Machine-learning estimates, not calculations

4H-SiC, F atom at an interstitial site next to interstitial N
functional: ML-estimated HSE06
remark: shallow levels aren't counted
ε(0/-1) above the valence band maximum: 2.01 eV

polar orthorhombic HfO2, single H interstitial directly beside the C interstitial
functional: ML-predicted HSE06
complex binding energy with E_F at the host's own trapped hole's level: -0.42 eV

wurtzite AlN, S_N substitution next to Y substituting for Al
functional: surrogate HSE06
remark: shallow levels aren't counted
energy of the 0/-1 transition above the valence band top: 5.6 eV

C, Fe_i in charge state 0, diamond-cubic
functional: surrogate r2SCAN
migration barrier: 1.28 eV

silicon, nearest-neighbor pair of a Mn_i interstitial and a sulfur atom occupying a silicon site
functional: ML-HSE06
remark: shallow levels aren't counted
+2/+1 level relative to the VBM: 0.12 eV

bixbyite In2O3, mobile interstitial N in the +1 charge state
functional: ML-predicted HSE06
migration enthalpy: 2.04 eV

hafnon, HfSiO4, substitutional Ge on the Hf site in the first coordination shell of Nb substituting for Si
functional: ML-HSE06
pair binding energy (Ge_Hf(0) + Nb_Si(+1) → Ge_Hf–Nb_Si(+1)): 0.46 eV

α-quartz SiO2, Lu at a site normally held by Si directly beside Ag occupying one Si site
functional: ML-estimated HSE06
reaction energy gain for Ag_Si(-2) + Lu_Si(-1) → Ag_Si–Lu_Si(-3): -0.74 eV